Cu(001) on AlF3(10−10) by ML-r²SCAN+rVV10 with HSE06 band edges => Schottky barrier Φn 2.31 eV
Au, Al in dilute solid solution by ML-DFT-r2SCAN => solution energy relative to the elemental solute -0.82 eV
Zn3B7O13I (space group F-43c) by ML-DFT-r2SCAN => CBM effective mass 0.56 m₀
rhombohedral Al2O3(11-23) grown on CdAs2(100) by ML-r²SCAN+rVV10 with HSE06 band edges => valence band discontinuity ΔEv (positive if higher in Al2O3) -3.35 eV
Ga7Ge19S74 glass by ML-DFT-HSE06 (remark: a learned potential made the glass) => predicted energy gap excluding band tails 2.85 eV
Ti0.6Si0.4O1.634N0.244 glass by an ML model of a learned potential => density 3.40 g cm⁻³
AgIn5Se8(001)/Si(111) interface by ML-r²SCAN+rVV10 (remark: this method failed a lab check) => W_sep 1.36 J/m^2
TiN(001) on BaWO4(001) by ML-r²SCAN+rVV10 (remark: this method failed a lab check) => W_sep 0.73 J/m^2
61.5SiO2-19.8ZrO2-14.6CaO-4.2B2O3 glass (mol%) by ML-DFT-r2SCAN (remark: a learned potential made the glass) => zero-frequency dielectric constant 7.30
intermetallic CsRbHg (space group R3m), (01-18) surface plane by ML-RPBE => H adsorption energy (RPBE) 0.11 eV
bismuth titanium oxide Bi4Ti3O12 (space group R-3) by ML-DFT-r2SCAN => bulk elastic modulus 123 GPa
Nb(110) on RuO2(100) (rutile structure) by ML-r²SCAN+rVV10 (remark: this method failed a lab check) => W_sep 5.41 J/m^2